ML estimates (not calculations):

Crystal & Space group & Theory & Plasma frequency along the direction where it is highest [eV] \\
\hline
La2Au7Ge & P-4m2 & ML-r²SCAN & 4.28 \\
scandium chromium carbide (Sc$_2$Cr$_8$C$_7$) & C2/m & ML-r²SCAN & 2.23 \\
LaAg6Ga2 & P4/mmm & ML-r²SCAN & 5.20 \\
SrCu4Pd4 & P4/nbm & ML-r2SCAN+U & 4.48 \\
Nb6Cr3Ta & P21/m & ML-r²SCAN & 4.01 \\
Cr$_2$SC & R$\bar{3}$m & ML-r²SCAN & 1.69 \\
niobium germanide (Nb$_8$Ge) & I4/mmm & ML-r²SCAN & 4.66 \\
MnCu4Al & Cmmm & ML-r²SCAN & 7.03 \\
intermetallic La$_4$Pd$_3$ & C2/c & ML-r²SCAN & 2.31 \\
copper indium selenide (Cu$_2$InSe$_4$) & P$\bar{4}$2m & ML-r2SCAN+rVV10 & 3.12 \\
Ca$_3$Mg$_2$InPd$_3$Pt$_4$ & R3m & ML-r²SCAN & 4.06 \\
intermetallic MgYInZn & P$\bar{4}$2m & ML-r²SCAN & 4.87 \\
MnNiAs2 & Pnnm & ML-r²SCAN & 4.66 \\
Zr2PtAs & P21/m & ML-r²SCAN & 4.07 \\
LaLi$_2$Cu$_2$O$_4$Se$_2$ & I4/mmm & ML-r²SCAN & 3.10 \\
silver bromide (Ag$_4$Br$_5$) & P$\bar{1}$ & ML-r2SCAN+rVV10 & 2.97 \\
strontium lanthanum germanide (SrLaGe$_{16}$) & I4/mmm & ML-r²SCAN & 4.68 \\
Cu5Fe4Si4 & I4/m & ML-r²SCAN & 3.06 \\
MgNb$_6$Ga$_2$Ir$_{18}$Pt$_9$ & Amm2 & ML-r²SCAN & 3.79 \\
AlZn$_2$Si$_3$AgRu$_4$ & P$\bar{6}$m2 & ML-r²SCAN & 4.77 \\
TaMn$_3$V$_2$Ag$_3$IrPd$_9$ & Ama2 & ML-r²SCAN & 2.81 \\
strontium iridium ruthenium germanide (Sr$_2$Ir$_3$RuGe$_4$) & P$\bar{4}$m2 & ML-r²SCAN & 4.37 \\
intermetallic YIn$_4$Pd$_{15}$ & P4/mmm & ML-r²SCAN & 4.23 \\
intermetallic La$_{10}$Sn$_3$Bi$_3$ & P$\bar{6}$2m & ML-r²SCAN & 2.13 \\